Learned estimates of DFT results for materials that may not exist:

La2Fe3Cu10Pd3Rh2 [Pmmn] | ML-r2SCAN | lowest unscreened intraband plasma energy over electric-field directions: 2.4 eV
SrNiSn2 [No. 12] | ML-r2SCAN+rVV10 | lowest unscreened intraband plasma energy over electric-field directions: 3.2 eV
LaPdSeP [Imm2] | ML-r2SCAN | lowest unscreened intraband plasma energy over electric-field directions: 1.2 eV
Li10Ge6C [P-31m] | ML-r2SCAN | lowest unscreened intraband plasma energy over electric-field directions: 2.0 eV
MgCr2Si14Ag3Sn2 [No. 12] | ML-r2SCAN | lowest unscreened intraband plasma energy over electric-field directions: 1.1 eV
Sc2RhAu2 [I4/mmm] | ML-r2SCAN | lowest unscreened intraband plasma energy over electric-field directions: 4.0 eV
Ti2MoRu [P4/mmm] | ML-r2SCAN | lowest unscreened intraband plasma energy over electric-field directions: 6.3 eV
Nb6BiSb [Pm-3] | ML-r2SCAN | lowest unscreened intraband plasma energy over electric-field directions: 2.1 eV
Nb4W4Mo5 [C2/m] | ML-r2SCAN | lowest unscreened intraband plasma energy over electric-field directions: 6.5 eV
Ca3RuAl3 [C2/m] | ML-r2SCAN | lowest unscreened intraband plasma energy over electric-field directions: 1.9 eV
ScDyPtGa [No. 38] | ML-r2SCAN | lowest unscreened intraband plasma energy over electric-field directions: 2.3 eV
LaMg12In15Pd6 [No. 129] | ML-r2SCAN | lowest unscreened intraband plasma energy over electric-field directions: 3.4 eV
ReMoTaGe [No. 47] | ML-r2SCAN | lowest unscreened intraband plasma energy over electric-field directions: 4.6 eV
Ca3Ti2ScTe6 [No. 12] | ML-r2SCAN+rVV10 | lowest unscreened intraband plasma energy over electric-field directions: 0.9 eV
Ba3Ag4As4 [No. 71] | ML-r2SCAN+rVV10 | lowest unscreened intraband plasma energy over electric-field directions: 0.6 eV
In3Ir4Sn [No. 47] | ML-r2SCAN | lowest unscreened intraband plasma energy over electric-field directions: 4.3 eV